Values estimated by a neural network (not simulated directly)

Q: What does ML-r2SCAN+rVV10 give for a-Ca₀.₅Si₀.₂₇Sr₀.₂₃O₁.₂₇ (remark: a learned potential made the glass)?
A: The mass density is 3.32 g/cc.

Q: What does ML-r2SCAN+rVV10 give for a tetragonal TaAs(001)/fcc Au(100) stack, coincidence cell 2 (remark: this method failed a lab check)?
A: The work of separation (WoS) is 4.00 J m-2.

Q: What does ML-r2SCAN with HSE06 band edges give for substitutional C on the S site (CS) in FePS (P2₁/c, monoclinic) (remark: further charges may be stable)?
A: The (+/0) donor level above the valence band is 0.64 eV.

Q: What does ML-RPBE give for the (115) surface of Y2Mn3InSi3Ru13Pt4 (P-4m2)?
A: The adsorption energy of CO calculated with the RPBE functional is -2.11 eV.

Q: What does ML-r2SCAN meta-GGA give for Pd5In3 (C2/c)?
A: The free-carrier plasma frequency is 4.83 eV.

Q: What does ML-r2SCAN with HSE06 band edges give for substitutional Mn on the Sn site (MnSn) in Cu₂ZnSnSeS₃ (P1, triclinic) (remark: further charges may be stable)?
A: The (0/−) acceptor level above the valence band is 0.55 eV.

Q: What does ML-r2SCAN meta-GGA give for ScCoS₃ (Pnma, orthorhombic)?
A: The effective mass of holes is 1.08 m_e.

Task: estimate the ML-r2SCAN+rVV10 result for two-layer NbPdTe₅ (remark: this method failed a lab check).
Answer: reversible work of separation per unit interface area 0.357 J m-2

Q: What does ML-r2SCAN meta-GGA give for BaF₂ (I4mm, tetragonal)?
A: The static k value is 8.4.

Q: What does ML-r2SCAN meta-GGA give for Ni₈Bi₂PdO₁₀ (P321, trigonal) (remark: without LO-TO splitting)?
A: The highest phonon wavenumber at q = 0 (without LO–TO splitting) is 656 cm-1.

Task: estimate the ML-r2SCAN meta-GGA result for the (0001) Fe₂Al₅Ge₃ surface (P3m1, trigonal).
Answer: work function φ 4.50 eV

Task: estimate the ML-r2SCAN meta-GGA result for the (001) surface of IrSbS3 (Pnma).
Answer: specific surface energy 0.29 J m-2